Estimated by a model fitted to DFT

{"compound": "P-3m1 TiSe2 (0001) with a P63/mmc PtSn (10-10) overlayer", "method": "ML-r2SCAN+rVV10", "ideal work of separation (W_sep) [J m⁻²]": 0.61}
{"compound": "I4/mmm MoSi2 (001) with a Cmcm TiSi2 (010) overlayer", "method": "ML-r2SCAN+rVV10", "ideal work of separation (W_sep) [J m⁻²]": 3.31}
{"compound": "Fm-3m YPo (100) with a Cmcm VB (010) overlayer", "method": "ML-r2SCAN+rVV10", "ideal work of separation (W_sep) [J m⁻²]": 1.97}
{"compound": "Pmmn Ag3Sn(100) on Fm-3m K2SnCl6(111)", "method": "ML-r2SCAN+rVV10", "remark": "this method failed a lab check: work of separation", "ideal work of separation (W_sep) [J m⁻²]": 0.3}
{"compound": "Pb (001)–MoB2 (10−14) interface", "method": "ML-r2SCAN+rVV10", "remark": "this method has passed no lab check, and failed one on pairs that react", "separation work [J m⁻²]": 1.62}
{"compound": "P4/nmm PrSF(001) on F-43m GaSb(100)", "method": "ML-r2SCAN+rVV10", "ideal work of separation (W_sep) [J m⁻²]": 0.39}
{"compound": "Sr (001)–Ti-terminated Ti3AlC2 (0001) interface", "method": "ML-r2SCAN+rVV10", "remark": "this method has passed no lab check, and failed one on pairs that react", "separation work [J m⁻²]": 1.6}
{"compound": "Im-3m Ta (110) with a P63/mmc Ta3AlC2 (0001) overlayer", "method": "ML-r2SCAN+rVV10", "ideal work of separation (W_sep) [J m⁻²]": 5.65}
{"compound": "Pm-3m Sr3SnO(100) on Pnma CaTiO3(100)", "method": "ML-r2SCAN+rVV10", "remark": "this method failed a lab check: work of separation", "ideal work of separation (W_sep) [J m⁻²]": 1.38}
{"compound": "I4/mmm Tb2O2Te(101) on Fd-3m Si(100)", "method": "ML-r2SCAN+rVV10", "ideal work of separation (W_sep) [J m⁻²]": 1.4}
{"compound": "Pm-3n Nb3Au (100) with a Pnma NiGe (011) overlayer", "method": "ML-r2SCAN+rVV10", "ideal work of separation (W_sep) [J m⁻²]": 3.78}
{"compound": "P42/mmc PtS (101) with a P63mc BeO (10-10) overlayer", "method": "ML-r2SCAN+rVV10", "ideal work of separation (W_sep) [J m⁻²]": 0.38}
{"compound": "Fddd TiSi2(001) on R-3m RbLuS2(0001)", "method": "ML-r2SCAN+rVV10", "remark": "this method failed a lab check: work of separation", "ideal work of separation (W_sep) [J m⁻²]": 0.27}
{"compound": "Pm-3m SrHg (100) with a P63/mmc AuSn (10-10) overlayer", "method": "ML-r2SCAN+rVV10", "ideal work of separation (W_sep) [J m⁻²]": 1.8}
{"compound": "Fddd TiGe2 (001) with a Fm-3m ThN (100) overlayer", "method": "ML-r2SCAN+rVV10", "ideal work of separation (W_sep) [J m⁻²]": 2.1}
{"compound": "I4/mmm Ba4Sb2O (101) with a P63/mmc Ru (10-11) overlayer", "method": "ML-r2SCAN+rVV10", "remark": "this method failed a lab check: work of separation", "ideal work of separation (W_sep) [J m⁻²]": 1.86}
{"compound": "P6/mmm YbSi2(10-11) on C2/c Pd5B2(201)", "method": "ML-r2SCAN+rVV10", "ideal work of separation (W_sep) [J m⁻²]": 2.75}
{"compound": "I4/mmm SnF4 (001) with a Fd-3m PrPt2 (100) overlayer", "method": "ML-r2SCAN+rVV10", "remark": "this method failed a lab check: work of separation", "ideal work of separation (W_sep) [J m⁻²]": 2.64}
{"compound": "P63/mmc Pt2B (10-10) with a Ccce AuSn4 (001) overlayer", "method": "ML-r2SCAN+rVV10", "ideal work of separation (W_sep) [J m⁻²]": 1.88}
{"compound": "NiAl(110) on Re-ended ReB2(0001) (rhenium diboride structure)", "method": "ML-r2SCAN+rVV10", "remark": "this method has passed no lab check, and failed one on pairs that react", "separation work [J m⁻²]": 4.49}
{"compound": "P42/nmc HfO2(100) on P63mc ZnO(11-20)", "method": "ML-r2SCAN+rVV10", "ideal work of separation (W_sep) [J m⁻²]": 1.75}
{"compound": "Pm-3m NbIr3 (111) with a P63/mmc Hf (0001) overlayer", "method": "ML-r2SCAN+rVV10", "ideal work of separation (W_sep) [J m⁻²]": 5.42}
{"compound": "Fm-3m KH (100) with a P63/mmc Re (10-11) overlayer", "method": "ML-r2SCAN+rVV10", "remark": "this method failed a lab check: work of separation", "ideal work of separation (W_sep) [J m⁻²]": 1}
{"compound": "P42/mmc PtS (100) with a Pn-3m Cu2O (110) overlayer", "method": "ML-r2SCAN+rVV10", "ideal work of separation (W_sep) [J m⁻²]": 1.81}
{"compound": "Fm-3m PrH2(111) on P-3m1 CaZn2P2(10-11)", "method": "ML-r2SCAN+rVV10", "remark": "this method failed a lab check: work of separation", "ideal work of separation (W_sep) [J m⁻²]": 0.91}
{"compound": "P63/mmc NbSe2(0001) on Fm-3m Rb2PtCl6(100)", "method": "ML-r2SCAN+rVV10", "remark": "this method failed a lab check: work of separation", "ideal work of separation (W_sep) [J m⁻²]": 0.19}
{"compound": "P63/mmc Na3P (10-10) with a P6222 TaGe2 (0001) overlayer", "method": "ML-r2SCAN+rVV10", "remark": "this method failed a lab check: work of separation", "ideal work of separation (W_sep) [J m⁻²]": 1.08}
{"compound": "P-3m1 PtS2 (0001) with a P63/mcm Ti5Si3 (0001) overlayer", "method": "ML-r2SCAN+rVV10", "remark": "this method failed a lab check: work of separation", "ideal work of separation (W_sep) [J m⁻²]": 2.61}
{"compound": "P63/mmc TlInS2 (10-10) with an Ibam Ti6Ge5 (010) overlayer", "method": "ML-r2SCAN+rVV10", "remark": "this method failed a lab check: work of separation", "ideal work of separation (W_sep) [J m⁻²]": 1.16}
{"compound": "F-43m SiGe (110) with a R-3m B13C2 (01-12) overlayer", "method": "ML-r2SCAN+rVV10", "remark": "this method failed a lab check: work of separation", "ideal work of separation (W_sep) [J m⁻²]": 2.97}
{"compound": "I4/mcm Ir3Si (101) with a P-6m2 ZrTe (10-10) overlayer", "method": "ML-r2SCAN+rVV10", "ideal work of separation (W_sep) [J m⁻²]": 1.71}
{"compound": "P4/mmm TiAl(001) on F-43m ScNiSb(110)", "method": "ML-r2SCAN+rVV10", "remark": "this method failed a lab check: work of separation", "ideal work of separation (W_sep) [J m⁻²]": 3.17}